{"compound": "interface of MgS0.625Se0.125Te0.25 with Al0.3125Ga0.6875As0.9375Sb0.0625 (substrate: GaAs(001))", "method": "ML-HSE06 with spin–orbit coupling", "estimated band gap of Al0.3125Ga0.6875As0.9375Sb0.0625 [eV]": 1.6}
{"compound": "interface of In0.3125Al0.5625Ga0.125Sb with GaAs0.1875Sb0.8125 (substrate: InAs(110))", "method": "ML-HSE06 with spin–orbit coupling", "estimated band gap of GaAs0.1875Sb0.8125 [eV]": 0.39}
{"compound": "interface of In0.4375Ga0.5625As with InP (substrate: AlP0.5Sb0.5(110))", "method": "ML-HSE06 with spin–orbit coupling", "estimated band gap of InP [eV]": 1.4}
{"compound": "interface of AlAs0.875Sb0.125 with Al0.1875Ga0.8125As0.9375Sb0.0625 (substrate: GaAs(001))", "method": "ML-HSE06 with spin–orbit coupling", "estimated band gap of Al0.1875Ga0.8125As0.9375Sb0.0625 [eV]": 1.4}
{"compound": "interface of Al0.0625Ga0.9375As0.625P0.375 with Al0.625Ga0.375As (substrate: GaAs(001))", "method": "ML-HSE06 with spin–orbit coupling", "estimated band gap of Al0.625Ga0.375As [eV]": 2.0}
{"compound": "interface of Hg0.1875Zn0.8125S0.8125Te0.1875 with Zn0.5625Cd0.4375S0.5625Te0.4375 (substrate: MgS0.875Se0.125(001))", "method": "ML-HSE06 with spin–orbit coupling", "estimated band gap of Zn0.5625Cd0.4375S0.5625Te0.4375 [eV]": 1.6}
{"compound": "interface of Al0.125Ga0.875As0.625P0.375 with Hg0.5625Cd0.4375S (substrate: Zn0.5625Cd0.4375Se(001))", "method": "ML-HSE06 with spin–orbit coupling", "estimated band gap of Hg0.5625Cd0.4375S [eV]": 1.0}
{"compound": "InP/AlAs on InSb(001)", "method": "ML-HSE06 with spin–orbit coupling", "estimated band gap of AlAs [eV]": 0.29}
{"compound": "interface of AlAs0.5625Sb0.4375 with MgSe (substrate: In0.375Ga0.625As(001))", "method": "ML-HSE06 with spin–orbit coupling", "estimated band gap of MgSe [eV]": 3.5}
{"compound": "interface of Zn0.25Cd0.75Se with Hg0.0625Cd0.9375Se (substrate: GaSb(110))", "method": "ML-HSE06 with spin–orbit coupling", "estimated band gap of Hg0.0625Cd0.9375Se [eV]": 1.3}
{"compound": "InAs0.0625P0.9375/GaSb on InP(001)", "method": "ML-HSE06 with spin–orbit coupling", "estimated band gap of GaSb [eV]": 0.7}
{"compound": "interface of In0.625Al0.375P with AlAs0.3125P0.6875 (substrate: GaAs(001))", "method": "ML-HSE06 with spin–orbit coupling", "estimated band gap of AlAs0.3125P0.6875 [eV]": 1.9}
{"compound": "interface of In0.1875Al0.8125As0.0625Sb0.9375 with In0.5625Al0.4375As0.625P0.375 (substrate: GaSb(110))", "method": "ML-HSE06 with spin–orbit coupling", "estimated band gap of In0.5625Al0.4375As0.625P0.375 [eV]": 0.9}
{"compound": "interface of Si0.9375Ge0.0625 with Si0.59375Ge0.40625 (substrate: Si0.75Ge0.25(001))", "method": "ML-HSE06 with spin–orbit coupling", "estimated band gap of Si0.59375Ge0.40625 [eV]": 1.0}
{"compound": "interface of In0.1875Al0.1875Ga0.625As with GaAs0.125P0.875 (substrate: InP(110))", "method": "ML-HSE06 with spin–orbit coupling", "estimated band gap of GaAs0.125P0.875 [eV]": 0.7}
{"compound": "interface of Hg0.3125Cd0.6875Se with ZnTe (substrate: InAs(001))", "method": "ML-HSE06 with spin–orbit coupling", "estimated band gap of ZnTe [eV]": 2.0}
{"compound": "interface of Al0.75Ga0.25As0.25Sb0.75 with In0.9375Al0.0625As (substrate: InP(001))", "method": "ML-HSE06 with spin–orbit coupling", "estimated band gap of In0.9375Al0.0625As [eV]": 0.48}
{"compound": "interface of CdS with AlAs0.5Sb0.5 (substrate: GaSb(001))", "method": "ML-HSE06 with spin–orbit coupling", "estimated band gap of AlAs0.5Sb0.5 [eV]": 1.4}
{"compound": "interface of Zn0.375Cd0.625Se with InAs0.875Sb0.125 (substrate: InAs0.625Sb0.375(001))", "method": "ML-HSE06 with spin–orbit coupling", "estimated band gap of InAs0.875Sb0.125 [eV]": 0.10}
{"compound": "interface of Al0.75Ga0.25As0.875P0.125 with In0.25Al0.75P (substrate: GaAs(110))", "method": "ML-HSE06 with spin–orbit coupling", "estimated band gap of In0.25Al0.75P [eV]": 2.2}
{"compound": "interface of AlP with In0.3125Ga0.6875P (substrate: Al0.375Ga0.625P(001))", "method": "ML-HSE06 with spin–orbit coupling", "estimated band gap of In0.3125Ga0.6875P [eV]": 1.9}
{"compound": "interface of Al0.1875Ga0.8125As0.875P0.125 with AlP (substrate: In0.1875Ga0.8125P(001))", "method": "ML-HSE06 with spin–orbit coupling", "estimated band gap of AlP [eV]": 2.1}
{"compound": "AlSb/Al0.5625Ga0.4375As on InP(110)", "method": "ML-HSE06 with spin–orbit coupling", "estimated band gap of Al0.5625Ga0.4375As [eV]": 1.3}
{"compound": "interface of In0.625Ga0.375As0.1875P0.8125 with In0.875Al0.125P (substrate: InP(110))", "method": "ML-HSE06 with spin–orbit coupling", "estimated band gap of In0.875Al0.125P [eV]": 1.5}